Calculated results with some random noise added

Crystal	Symmetry	Case	Theory	Remark	Result
α-quartz SiO2	P3221	interstitial F next to interstitial F	approximate HSE06	F_i can rearrange into a lower defect	complex binding energy, F_i(-1) + F_i(-1) → F_i–F_i(-2) -0.36 eV
ferroelectric orthorhombic HfO2	-	N substituting for O directly beside Ta on the Hf sublattice	approximate HSE06	some electrons of N_O–Ta_Hf(-6) may be the host's own; N_O–Ta_Hf(-6) may not be converged; some electrons of Ta_Hf(-5) may be the host's own; Ta_Hf(-5) may not be converged	binding energy (positive if they attract) (N_O(-1) + Ta_Hf(-5) → N_O–Ta_Hf(-6)) -0.98 eV
monoclinic Ga2O3	-	C substituting for O and Ti on the Ga sublattice side by side	approximate HSE06	C_O–Ti_Ga(+6) has rearranged away from the named sites; C_O–Ti_Ga(+6) may not be converged; the host may rearrange around C_O–Ti_Ga(+6); C_O(+5) may not be converged	binding energy (positive if they attract) (C_O(+5) + Ti_Ga(+1) → C_O–Ti_Ga(+6)) -1.32 eV
HfZrO4	Pc	complex of carbon replacing an oxygen atom and yttrium at a zirconium site, an ordered alloy	approximate HSE06	the host may rearrange around C_O–Y_Zr(+3)	transition level for +3/+2 relative to the VBM 2.47 eV
diamond-cubic Ge	Fd-3m	Bi on the Ge sublattice adjacent to a single H interstitial	approximate HSE06	-	binding energy for all-neutral constituents 1.16 eV
θ-Al2O3	C2/m	single H interstitial adjacent to Hf at a site normally held by Al	approximate HSE06	-	ε(-1/-2) referenced to the valence band edge 6.38 eV
bixbyite In2O3	Ia-3	Hf substituting for In as a nearest neighbour of one N atom in place of a host O atom	approximate HSE06	Hf_In–N_O(+5) has rearranged away from the named sites; Hf_In–N_O(+5) may not be converged	pair binding energy (Hf_In(+1) + N_O(+4) → Hf_In–N_O(+5)) -1.26 eV
TiO2	-	Sc_Ti + V_Ti complex carrying total charge -5, anatase	approximate r2SCAN	The guest and the vacancy have formal charges of one sign, so they may repel, and be kept together only by the definition	migration barrier (within the (1 0 -1) plane) 2.51 eV
wurtzite AlN	-	single Li atom replacing Al and the Sc-on-Al substitution side by side	approximate HSE06	-	binding energy (positive if they attract) (Li_Al(-2) + Sc_Al(0) → Li_Al–Sc_Al(-2)) -0.33 eV
Y2O3	Ia-3	Cl_O–V_O complex carrying total charge +3, bixbyite	approximate r2SCAN	-	hopping barrier for long-range diffusion (in all three dimensions) 2.35 eV
wurtzite GaN	P63mc	first-neighbour pair formed by a single As atom replacing N and the H_i defect	approximate HSE06	-	equilibrium binding energy at the conduction band's bottom 0.4 eV
4H-carborundum	-	vanadium dopant on a Si site next to a vacancy on the C sublattice	approximate HSE	-	E_bind for vanadium_Si⁰ + V_C⁰ -> (vanadium_Si–V_C)⁰ (positive means attraction) 2.41 eV
wurtzite BeO	P63mc	nearest-neighbour configuration of B substituting for Be and B at a site normally held by Be	approximate HSE06	-	charge transition level (+2/0) below the conduction band minimum 3.75 eV
HfSiO4	I41/amd	Sn on interstitial sites with charge +4, zircon-type	approximate r2SCAN	-	migration barrier (along [0 0 1]) 1.11 eV
zinc-blende GaAs	F-43m	vacancy left by a missing Ga atom and the H_i defect on neighbouring sites	approximate HSE06	v_Ga–H_i can rearrange into a lower defect; v_Ga can rearrange into a lower defect	complex binding energy, v_Ga(-3) + H_i(+1) → v_Ga–H_i(-2) 2.43 eV
rutile GeO2	P42/mnm	As on Ge's site next to N on O's site	approximate HSE06	As_Ge–N_O(+4) has rearranged away from the named sites; As_Ge–N_O(+4) may not be converged	+4/+1 transition level relative to the CBM (downward) 3.62 eV
β-Si3N4	-	complex of Mg substituting for Si and a N vacancy	approximate HSE06	-	transition level below conduction band (-1/-2) 1.24 eV
cubic diamond (C)	-	substitutional Be on the C site with substitutional Be on the C site as its nearest neighbour	approximate HSE06	-	energy of the 0/-1 transition below the conduction band bottom 4.29 eV
Cu2O	Pn-3m	Mg_Cu substitution	approximate HSE06	-	ε(+1/0) above the valence band maximum 1.85 eV
rhombohedral LaAlO3	R-3c	N_O-H_i pair	approximate HSE06	-	binding energy of the neutral pair 5.01 eV
rock-salt MgO	-	B_Mg-Sc_Mg complex	approximate HSE06	-	ε(+2/+1) referenced to the valence band edge 4.8 eV
monoclinic ZrO2	-	nearest-neighbour pair of an interstitial O atom and Ti occupying one Zr site	approximate HSE06	-	energy gain upon Ti_Zr(0) + O_i(-2) → Ti_Zr–O_i(-2) 0.19 eV
hexagonal BN	-	B on N's site next to O on N's site	approximate HSE06	-	transition level above valence band (0/-1) 4.26 eV
hexagonal La2O3	P-3m1	hafnium atom occupying a lanthanum site next to hafnium on the lanthanum site	approximate HSE06	-	0/-2 thermodynamic level (from VBM) 5.36 eV